| Compound | Theory | Remark | Electron barrier [eV] |
|---|---|---|---|
| Fm-3m HfB12(111) on I-42d CuAlTe2(001) | ML-r2SCAN+rVV10 with HSE06 band edges | this method failed a lab check | 1.79 |
| Pm-3m BaNbO3(100) on P-3m1 SrZn2As2(10-11) | ML-r2SCAN+rVV10 with HSE06 band edges | this method failed a lab check | 0.38 |
| marcasite-type NiSb2(101)/orthorhombic AgCu2PS4(110) contact | ML-r2SCAN+rVV10 with HSE06 band edges | this method failed a lab check | 1.63 |
| C15 NdMg2(110)/hexagonal AlN(0001)B contact, coincidence cell 3 | ML-r2SCAN+rVV10 with HSE06 band edges | this method failed a lab check; 4f levels left out | 1.97 |
| hexagonal Re(10-10)/cubic SiC2N4(111) contact | ML-r2SCAN+rVV10 with HSE06 band edges | this method failed a lab check | 2.76 |
| rhombohedral Ti2O3(11-20)/orthorhombic Ca2SnO4(010) contact | ML-r2SCAN+rVV10 with HSE06 band edges | this method failed a lab check | 0.53 |
| tetragonal BaNb4O6(100)/cubic Li2S(111) contact | ML-r2SCAN+rVV10 with HSE06 band edges | this method failed a lab check | 1.42 |
| tetragonal Zr2Si(101)/rhombohedral CaCN2(11-20) contact, coincidence cell 3 | ML-r2SCAN+rVV10 with HSE06 band edges | this method failed a lab check | 1.84 |
| pyrochlore Bi2Ir2O7(111)/orthorhombic LaCrO3(110) contact | ML-r2SCAN+rVV10 with HSE06 band edges | this method failed a lab check | 2.52 |
| Pm-3m Ti3AlC(100) on P213 RuSi(110) | ML-r2SCAN+rVV10 with HSE06 band edges | this method failed a lab check | 0.36 |
| B2 TbMg(100)/pyroxene-type BiGaO3(001) contact | ML-r2SCAN+rVV10 with HSE06 band edges | this method failed a lab check; 4f levels left out | 0.45 |
| cubic TiW(110) [bcc (110)]/orthorhombic CaSO4(001) contact | ML-r2SCAN+rVV10 with HSE06 band edges | this method failed a lab check | 2.87 |